| formula | symmetry | system | theory | remark | result |
|---|---|---|---|---|---|
| orthorhombic Ga2O3 (gallium(III) oxide) | #60 | gallium vacancy defect, under the most favorable growth conditions for the defect | ML-r2SCAN with HSE06 band edges | further charges may be stable | defect formation energy E^f for a mid-gap Fermi level 4.77 eV |
| monoclinic Cs3ScAs2S8 | #15 | interstitial boron atom | an ML model of the study of a defect (r2SCAN+rVV10, against HSE06's band edges) | further charges may be stable | mid-gap defect formation energy in the most favourable chemical-potential limit 2.32 eV |
| ZrO2 | Pca21 | La on Zr's site, in the growth that favours it most | ML-r2SCAN with HSE06 band edges | further charges may be stable | defect formation energy E^f for a mid-gap Fermi level 0.79 eV |
| cubic Bi12GeO20 | #197 | interstitial hydrogen atom | an ML model of the study of a defect (r2SCAN, against HSE06's band edges) | further charges may be stable | mid-gap defect formation energy in the most favourable chemical-potential limit 0.27 eV |
| Sr3P14 | P21/c | O on P's site, in the growth that favours it most | ML-r2SCAN with HSE06 band edges | further charges may be stable | defect formation energy E^f for a mid-gap Fermi level 2.19 eV |
| cubic InP (indium(III) phosphide) | #216 | interstitial gallium atom | an ML model of the study of a defect (r2SCAN+rVV10, against HSE06's band edges) | further charges may be stable | mid-gap defect formation energy in the most favourable chemical-potential limit 2.37 eV |
| MgAl2O4 | P21/m | Cl on O's site, in the growth that favours it most | ML-r2SCAN with HSE06 band edges | further charges may be stable | defect formation energy E^f for a mid-gap Fermi level 2.20 eV |
| double perovskite Ba2ZnMoO6 | - | molybdenum-site rhenium, under the most favorable growth conditions for the defect | ML-r2SCAN with HSE06 band edges | further charges may be stable | defect formation energy E^f for a mid-gap Fermi level -0.78 eV |
| orthorhombic Mg2GeS4 | #63 | sulfur-site fluorine, under the most favorable growth conditions for the defect | ML-r2SCAN+rVV10 with HSE06 band edges | further charges may be stable | defect formation energy E^f for a mid-gap Fermi level 1.40 eV |
| tetragonal MgCdSn2As4 | #82 | arsenic-site silicon, under the most favorable growth conditions for the defect | ML-r2SCAN+rVV10 with HSE06 band edges | further charges may be stable | defect formation energy E^f for a mid-gap Fermi level 1.74 eV |
| orthorhombic Mg3Zn3Te7Se2 | #24 | antisite tellurium on the magnesium sublattice, under the most favorable growth conditions for the defect | ML-r2SCAN+rVV10 with HSE06 band edges | further charges may be stable | defect formation energy E^f for a mid-gap Fermi level 1.21 eV |
| monoclinic zirconium molybdate | #15 | zirconium vacancy defect, under the most favorable growth conditions for the defect | ML-r2SCAN with HSE06 band edges | further charges may be stable | defect formation energy E^f for a mid-gap Fermi level 6.86 eV |
| Ag3Pb2Ge3P6 | I-43m | Ag vacancy, in the growth that favours it most | ML-r2SCAN with HSE06 band edges | further charges may be stable | defect formation energy E^f for a mid-gap Fermi level -0.02 eV |
| monoclinic Be2Ga5Si2BAs10 | #11 | arsenic vacancy defect, under the most favorable growth conditions for the defect | ML-r2SCAN with HSE06 band edges | further charges may be stable | defect formation energy E^f for a mid-gap Fermi level 2.50 eV |
| monoclinic Cu2ZnSiTeS3 | #8 | zinc-site europium, under the most favorable growth conditions for the defect | ML-r2SCAN with HSE06 band edges | further charges may be stable | defect formation energy E^f for a mid-gap Fermi level 1.21 eV |
| CsErCdTe3 | Cmcm | Sr on Cs's site, in the growth that favours it most | ML-r2SCAN+rVV10 with HSE06 band edges | further charges may be stable | defect formation energy E^f for a mid-gap Fermi level 1.05 eV |
| rhombohedral Zn4Se3S | #160 | interstitial tungsten atom | an ML model of the study of a defect (r2SCAN, against HSE06's band edges) | further charges may be stable | mid-gap defect formation energy in the most favourable chemical-potential limit 4.61 eV |
| Ba3SnO4 | Pmn21 | interstitial Pd | an ML model of the study of a defect (r2SCAN, against HSE06's band edges) | further charges may be stable | mid-gap defect formation energy in the most favourable chemical-potential limit 2.04 eV |
| CaTi2O5 | Pbam | C on O's site, in the growth that favours it most | ML-r2SCAN with HSE06 band edges | further charges may be stable | defect formation energy E^f for a mid-gap Fermi level 2.19 eV |
| hexagonal WSeS (tungsten sulfoselenide) | #187 | sulfur-site nitrogen, under the most favorable growth conditions for the defect | ML-r2SCAN+rVV10 with HSE06 band edges | further charges may be stable | defect formation energy E^f for a mid-gap Fermi level 1.24 eV |
| SrYAuTe3 | P21/m | interstitial H | an ML model of the study of a defect (r2SCAN+rVV10, against HSE06's band edges) | further charges may be stable | mid-gap defect formation energy in the most favourable chemical-potential limit 1.78 eV |
| monoclinic Pb3ZrTi2O9 | #8 | lead-site cobalt, under the most favorable growth conditions for the defect | ML-r2SCAN with HSE06 band edges | further charges may be stable | defect formation energy E^f for a mid-gap Fermi level 1.20 eV |
| Ba2GeO4 | P21/c | interstitial O, in the growth that favours it most | ML-r2SCAN with HSE06 band edges | further charges may be stable | defect formation energy E^f for a mid-gap Fermi level 1.52 eV |
| tetragonal LiAuO2 | #98 | oxygen-site nitrogen, under the most favorable growth conditions for the defect | ML-r2SCAN with HSE06 band edges | further charges may be stable | defect formation energy E^f for a mid-gap Fermi level 3.86 eV |
| BaY3ZnInTe7 | P213 | Mg on Y's site, in the growth that favours it most | ML-r2SCAN+rVV10 with HSE06 band edges | further charges may be stable | defect formation energy E^f for a mid-gap Fermi level 0.24 eV |
| wolframite-type zinc tungstate | - | zinc-site lithium, under the most favorable growth conditions for the defect | ML-r2SCAN with HSE06 band edges | further charges may be stable | defect formation energy E^f for a mid-gap Fermi level 0.39 eV |
| tetragonal Ba2TlAu3S18 | #91 | sulfur self-interstitial, under the most favorable growth conditions for the defect | ML-r2SCAN+rVV10 with HSE06 band edges | further charges may be stable | defect formation energy E^f for a mid-gap Fermi level 0.67 eV |
| tetragonal BeSiB2As4 | #82 | interstitial hydrogen atom | an ML model of the study of a defect (r2SCAN, against HSE06's band edges) | further charges may be stable | mid-gap defect formation energy in the most favourable chemical-potential limit 2.37 eV |
| rhombohedral NaAsF6 (sodium hexafluoroarsenate) | #166 | arsenic-site carbon, under the most favorable growth conditions for the defect | ML-r2SCAN with HSE06 band edges | further charges may be stable | defect formation energy E^f for a mid-gap Fermi level 1.81 eV |
| trigonal BaBe2As2 | #164 | interstitial hydrogen atom, under the most favorable growth conditions for the defect | ML-r2SCAN+rVV10 with HSE06 band edges | further charges may be stable | defect formation energy E^f for a mid-gap Fermi level 1.23 eV |
| Zn4SeS3 | R3m | interstitial H | an ML model of the study of a defect (r2SCAN, against HSE06's band edges) | further charges may be stable | mid-gap defect formation energy in the most favourable chemical-potential limit 2.19 eV |